ML-r²SCAN+rVV10 shifted to the HSE06 gap predicts that monoclinic C2H6ClAgSe (P2_1/c) has a predicted onset–gap separation (E_onset − E_gap) of 0.150 eV. ML-r²SCAN+rVV10 shifted to the HSE06 gap gives monoclinic Cs2TeSe4 (C2/m) a predicted onset–gap separation (E_onset − E_gap) of 0.199 eV. ML-r²SCAN shifted to the HSE06 gap + spin-orbit coupling gives triclinic Gd3Sc2Al3O12 (P1) a predicted onset–gap separation (E_onset − E_gap) of 0.099 eV. ML-r²SCAN shifted to the HSE06 gap predicts that rhombohedral Sr4N2HCl (R-3m) has a predicted onset–gap separation (E_onset − E_gap) of 0.068 eV. ML-r²SCAN+rVV10 shifted to the HSE06 gap gives monoclinic Tl2ThBr2F4 (C2/m) a predicted onset–gap separation (E_onset − E_gap) of 0.178 eV. ML-r²SCAN shifted to the HSE06 gap + spin-orbit coupling gives HgICl6 (C2/m) a predicted onset–gap separation (E_onset − E_gap) of 0.102 eV. ML-r²SCAN shifted to the HSE06 gap + spin-orbit coupling gives monoclinic Ga2AlTe2BrCl4 (C2/c) a predicted onset–gap separation (E_onset − E_gap) of 0.175 eV. ML-r²SCAN+rVV10 shifted to the HSE06 gap predicts that monoclinic B10H12Ge4 (Pc) has a predicted onset–gap separation (E_onset − E_gap) of 0.167 eV. ML-r²SCAN+U shifted to the HSE06 gap predicts that Rb3FeSbO7 (I4mm) has a predicted onset–gap separation (E_onset − E_gap) of 0.091 eV. ML-r²SCAN shifted to the HSE06 gap predicts that monoclinic NaPr2(CN2)2F3 (C2/c) (remark: 4f levels left out) has a predicted onset–gap separation (E_onset − E_gap) of 0.335 eV. ML-r²SCAN+rVV10 shifted to the HSE06 gap predicts that monoclinic Cs2Hg2O3 (C2/m) has a predicted onset–gap separation (E_onset − E_gap) of 0.333 eV. ML-r²SCAN shifted to the HSE06 gap gives LaY7Se8ClF7 (P-1) a predicted onset–gap separation (E_onset − E_gap) of 0.438 eV. ML-r²SCAN shifted to the HSE06 gap + spin-orbit coupling predicts that tetragonal Ca3MgSe4 (P4/mmm) has a predicted onset–gap separation (E_onset − E_gap) of 0.496 eV. ML-r²SCAN+rVV10 shifted to the HSE06 gap predicts that cubic La2BeSe4 (Fd-3m) has a predicted onset–gap separation (E_onset − E_gap) of 0.804 eV. ML-r²SCAN shifted to the HSE06 gap predicts that triclinic BaCaSc4Pd2O10 (P-1) has a predicted onset–gap separation (E_onset − E_gap) of 0.242 eV. ML-r²SCAN shifted to the HSE06 gap predicts that K2Sc2P2S (I4/mmm) has a predicted onset–gap separation (E_onset − E_gap) of 0.407 eV. ML-r²SCAN+U shifted to the HSE06 gap gives rhombohedral Ti3VAs2(PO4)6 (R3) a predicted onset–gap separation (E_onset − E_gap) of 0.006 eV. ML-r²SCAN shifted to the HSE06 gap predicts that tetragonal CaUO4 (I4_1/a) has a predicted onset–gap separation (E_onset − E_gap) of 0.149 eV. ML-r²SCAN+rVV10 shifted to the HSE06 gap predicts that triclinic B14H14CoN10 (P-1) has a predicted onset–gap separation (E_onset − E_gap) of 0.605 eV. ML-r²SCAN shifted to the HSE06 gap predicts that monoclinic Ca2TeO5 (C2/c) has a predicted onset–gap separation (E_onset − E_gap) of 0.508 eV. ML-r²SCAN+rVV10 shifted to the HSE06 gap predicts that monoclinic C12H14Br2CuN2 (P2_1/c) has a predicted onset–gap separation (E_onset − E_gap) of 0.066 eV. ML-r²SCAN+rVV10 shifted to the HSE06 gap gives monoclinic Rb3PaGe2Se6 (C2/m) a predicted onset–gap separation (E_onset − E_gap) of 0.327 eV. ML-r²SCAN shifted to the HSE06 gap predicts that monoclinic BaZnF5 (C2/c) has a predicted onset–gap separation (E_onset − E_gap) of 0.037 eV. ML-r²SCAN+rVV10 shifted to the HSE06 gap gives orthorhombic CsMg4P3 (Pmn2_1) a predicted onset–gap separation (E_onset − E_gap) of 0.364 eV.